At the ML-r2SCAN with HSE06 band edges level, P_S in monoclinic Ag2Al2SeS3 [C2] (at the defect's most favorable μ limit) (remark: further charges may be stable) shows a formation energy with Fermi level in mid gap of 1.08 eV. According to an ML model of the study of a defect (r2SCAN, against HSE06's band edges), Co_i in tetragonal ZnGa2GeN4 [I-42m] (remark: further charges may be stable) has a defect's formation energy in mid-gap, under the growth that favours it of 4.52 eV. According to ML-r2SCAN+rVV10 with HSE06 band edges, S vacancy in ZnAl2S4 [Cm] (in the growth that favours it most) (remark: further charges may be stable) has a formation energy with Fermi level in mid gap of 1.32 eV. At the ML-r2SCAN with HSE06 band edges level, Cl_O in trigonal AlGeO3 [P-31m] (at the defect's most favorable μ limit) (remark: further charges may be stable) shows a formation energy with Fermi level in mid gap of 1.91 eV. According to ML-r2SCAN with HSE06 band edges, Na on Ta's site in Na3LiTa4O12 [R-3] (in the growth that favours it most) (remark: further charges may be stable) has a formation energy with Fermi level in mid gap of 3.16 eV. According to ML-r2SCAN+rVV10 with HSE06 band edges, H_i in hexagonal CsUPo2 [P6_3/mmc] (at the defect's most favorable μ limit) (remark: further charges may be stable) has a formation energy with Fermi level in mid gap of 1.19 eV. At the ML-r2SCAN with HSE06 band edges level, Ca on Cu's site in BaCuSF [P4/nmm] (in the growth that favours it most) (remark: further charges may be stable) shows a formation energy with Fermi level in mid gap of 3.12 eV. According to ML-r2SCAN+rVV10 with HSE06 band edges, Ga_i in rhombohedral CdIn4As4S [R3m] (at the defect's most favorable μ limit) (remark: further charges may be stable) has a formation energy with Fermi level in mid gap of 1.55 eV. At the ML model of the study of a defect (r2SCAN+rVV10, against HSE06's band edges, with one trapped carrier's self-interaction removed) level, Li_Mg in hexagonal MgSe [P6_3/mmc] (remark: further charges may be stable) shows a defect's formation energy in mid-gap, under the growth that favours it of -0.30 eV. At the ML-r2SCAN with HSE06 band edges level, Be on Cu's site in NaBe2Cu5As2SeO8 [P-1] (in the growth that favours it most) (remark: further charges may be stable) shows a formation energy with Fermi level in mid gap of 1.88 eV. At the ML-r2SCAN with HSE06 band edges level, Ca_i in orthorhombic CaB4O7 [Pmn2_1] (at the defect's most favorable μ limit) (remark: further charges may be stable) shows a formation energy with Fermi level in mid gap of 6.66 eV. At the ML-r2SCAN+rVV10 with HSE06 band edges level, Se_i in rhombohedral TeSe2 [R-3m] (at the defect's most favorable μ limit) (remark: further charges may be stable) shows a formation energy with Fermi level in mid gap of 0.78 eV.